A fitted model's guesses for real and hypothetical materials (not first-principles results).

According to ML-r²SCAN+U, NiNbF$_5$ [C2/c] has a largest spin moment within a sphere of 1.65 μB. According to ML-r²SCAN+U, NiCu$_2$O$_3$ [Cmmm] has a lead of parallel spins over the best other order of -97 meV per magnetic atom. According to ML-r2SCAN, AlCuMgLi [I-4m2] has an interband ε2 (0.75 eV) of 19.8. At the ML-r2SCAN level, Y2PtAg [P4/mmm] shows a daylight through a 10 nm film of 52.4 %. At the ML-r2SCAN level, Ga$_5$Rh$_3$Sr$_4$ [C2/m] shows an elastic constant (C44) of 39.6 GPa. At the ML-r2SCAN level, Zr6CoRh2 [Amm2] shows a resistivity times mean free path of 20.4 ×10⁻¹⁶ Ω m². According to ML-r²SCAN with HSE06's shift, amorphous Zn$_{0.52}$Ga$_{0.22}$Sn$_{0.18}$In$_{0.08}$O$_{1.33}$ (remark: a learned potential made the glass; this method failed a lab check) has a refractive index at 633 nm of 2.028. At the ML-r²SCAN and HSE06 level, La3MnAlSe7 [P63] shows a largest shear thickness coupling k2 of 19.4 %. At the ML-r²SCAN+rVV10 shifted to the HSE06 gap level, Ge$_7$H$_3$NaN$_2$O$_6$ [P2$_1$/c] shows a birefringence at long wavelengths of 0.068. At the ML-r2SCAN level, ScNi6Ir [P4/mmm] shows an absorption of a small sphere in water (400 to 700 nm) of 11.9 μm²/μm³. According to ML-r2SCAN, Ir$_3$Ag$_{22}$Ga$_{11}$La$_2$Sr [P-1] has a states at the Fermi level of 0.362 per eV per atom. At the ML-r²SCAN+rVV10 shifted to the HSE06 gap level, InAuMgS$_2$ [P4mm] shows a direct absorption at 589 nm of 2.2 per μm. At the ML-r2SCAN level, AcLaO$_3$ [P2$_1$/m] shows an electron Frohlich coupling of 2.28. According to ML-r2SCAN, Ir4Be3 [C2/c] has a Young's modulus of 335 GPa. At the ML-r2SCAN level, Y$_4$BSe$_3$ [Cmmm] shows a states at Fermi level of 0.258 per eV per atom. At the ML-r²SCAN0 level, Sr8Mg7VO24 [P-1] shows a net moment of 0.036 μB per atom. According to ML-r2SCAN, Ni$_2$LaBa$_3$H$_{12}$ [Pn-3m] has a magnetisation of 0.014 T. According to ML-r2SCAN, Rh$_3$MgY$_2$ [P-3m1] has an absorption of a small sphere in water (400 to 700 nm) of 23.9 μm²/μm³. At the ML-r²SCAN+U shifted to the HSE06 gap level, Fe$_8$Y$_8$Se$_{21}$O$_3$ [Pnma] shows an onset of direct absorption at 10 per μm of 1.98 eV. At the ML-r²SCAN+rVV10 shifted to the HSE06 gap level, SnAuLaTe$_3$ [Cmcm] shows an onset of direct absorption at 10 per μm of 1.77 eV. According to ML-r²SCAN+rVV10, InCs$_2$Cl$_5$ [I4mm] has a cohesive energy of 3.27 eV/atom. At the ML-r²SCAN with HSE06 band edges level, the oxygen self-interstitial (O$_{i}$) in Ta$_4$Ra$_5$O$_{15}$ [P-3m1] (in the growth limit that most favours this defect) (remark: further charges may be stable) shows a formation energy with Fermi level at valence band top (charge +2) of 0.92 eV. At the ML-r2SCAN level, Th$_3$Ba$_3$Sb$_6$As$_4$ [Pnnm] shows a Young's modulus of 75 GPa. At the ML-r²SCAN+rVV10 level, LiPdCa$_6$ [P2$_1$/m] shows a universal anisotropy index of 1.37.